Estimated by a model fitted to DFT

According to surrogate HSE06, a single O atom replacing F with the F vacancy as its nearest neighbour in fluorite CaF2 (remark: shallow levels aren't counted) has a transition level above valence band (0/-1) of 8.58 eV.
At the ML-estimated HSE06 level, Sb at a site normally held by Si with the F interstitial as its nearest neighbour in SiGe, ordered as zinc blende (the real alloy is random) (remark: shallow levels aren't counted) shows a distance of the +2/0 level below the conduction band of 1.09 eV.
According to estimated HSE06, one Si atom in place of a host O atom next to Mg on the Ga sublattice in β-Ga2O3 [C2/m] has a reaction energy gain for Mg_Ga(-1) + Si_O(+1) → Mg_Ga–Si_O(0) of 0.56 eV.
At the ML-estimated HSE06 level, the Zn_i defect next to one F atom in place of a host O atom in wurtzite ZnO (remark: shallow levels aren't counted) shows a transition level above valence band (+3/+1) of 2.13 eV.
At the ML-estimated HSE06 level, interstitial Mn in the first coordination shell of an interstitial N atom in 4H-SiC (remark: shallow levels aren't counted) shows a transition level above valence band (0/-1) of 3.06 eV.
At the surrogate HSE06 level, a complex of potassium in place of one hafnium atom and an extra, interstitial lithium atom in monoclinic HfO2 shows a charge-neutral pair binding energy of 4.99 eV.
According to ML-HSE06, Al replacing a Ge atom paired with a Pd_Ge substitution in diamond-cubic Ge [Fd-3m] has a binding energy for all-neutral constituents of 0.66 eV.
At the ML-estimated HSE06 level, K on Si's site next to P on Si's site in alpha-quartz SiO2 [P3221] shows a binding energy (positive if they attract) (K_Si(-3) + P_Si(+1) → K_Si–P_Si(-2)) of 3.22 eV.
At the ML-HSE06 level, Co interstitial in charge state +1 in ZnTe (zinc-blende) shows a hopping barrier for long-range diffusion of 0.5 eV.
According to ML-predicted r2SCAN, interstitially diffusing Mo in charge state +4 in wurtzite GaN has a migration enthalpy of 1.66 eV.
According to ML-HSE06, Ti substituting for Al beside Li replacing an Al atom in α-Al2O3 (remark: shallow levels aren't counted) has a ε(-1/-2) above the valence band maximum of 5.17 eV.
According to ML-estimated r2SCAN, Cr in interstitial configuration in the +4 charge state in LaAlO3 (rhombohedral) has a kinetic barrier to long-range diffusion of 2.27 eV.
At the ML-estimated HSE06 level, a complex of a Mg_Al substitution and an O interstitial in wurtzite AlN [P63mc] shows a binding energy (positive if they attract) (Mg_Al(-1) + O_i(-2) → Mg_Al–O_i(-3)) of -0.73 eV.
According to ML-HSE06, Cl on N's site next to Mg on B's site in h-BN [P63/mmc] has a binding energy (positive if they attract) (Cl_N(+2) + Mg_B(0) → Cl_N–Mg_B(+2)) of 2.08 eV.
At the ML-predicted HSE06 level, an extra Fe atom between lattice sites and Si occupying one Hf site side by side in HfZrO4 [Pc] (an ordered alloy) shows a pair binding energy at total charge -2 of 1.02 eV.
At the surrogate HSE06 level, the first-neighbour pair formed by the Zn vacancy and one Y atom in place of a host Zn atom in sphalerite (ZnS) shows a binding energy when E_F lies at mid-gap of 1.19 eV.